HfPb2Se4 [R-3m], (0001) surface by ML-r²SCAN+rVV10 → valence band maximum below the vacuum level 5.9 eV
Nb$_{2}$W$_{2}$B [No. 63], (021) slab by ML-r2SCAN → work function 4.3 eV
BaAl$_{2}$Cd$_{6}$Se$_{12}$ [No. 65], 300 K by ML-r²SCAN+rVV10 → isotopically pure lattice thermal conductivity 0.6 W m-1 K-1
Hf$_{6}$BSb$_{2}$ [No. 189] by ML-r2SCAN → bulk modulus B 137 GPa
ordered RbNpBr$_{5.25}$Cl$_{0.75}$ [No. 204], (310) slab by ML-r²SCAN+rVV10 → valence band maximum below the vacuum level 6.7 eV
interface between crystalline Zr$_{3}$Nb and amorphous Al$_{2}$O$_{3}$ by ML-r2SCAN (remark: a learned potential made the glass; this method failed a lab check) → EWF 3.7 eV
AgNi$_{4}$S$_{8}$ [No. 216] by ML-HSE06 → estimated electronic band gap 0.0 eV
Zn$_{x}$Mg$_{1-x}$Te (x = 0.1875)/InSb interface on In$_{0.75}$Al$_{0.25}$Sb(001) by ML-HSE06 + SOC (remark: this method failed a lab check) → valence band discontinuity ΔE$_{v}$ (positive if higher in the first layer) -1.3 eV
Nb$_{15}$PbB$_{16}$ [No. 35] by ML-r2SCAN → shear modulus 186 GPa
hexagonal Hf(10$\bar{1}$0) on a hexagonal AlN(10$\bar{1}$0) substrate, fit 2 by ML-r²SCAN+rVV10 (remark: this method failed a lab check) → W$_{sep}$ 3.2 J/m^2
P63/mmc BaAgSb(10-10) on P-3m1 Ho2O2Se(01-11) by ML-r²SCAN+rVV10 with HSE06 band edges (remark: 4f levels left out) → valence band discontinuity ΔE$_{v}$ (positive if higher in the film) 2.1 eV
amorphous C59W26Y15 at 2.213 g/cm³ by ML-r²SCAN+rVV10 (remark: a learned potential made the glass) → formation energy relative to the pure elements 0.1 eV per atom